Crystal; Space group; Method; States at the Fermi level [per eV per atom]
O6PaSr3; R-3; ML-r2SCAN; 0.646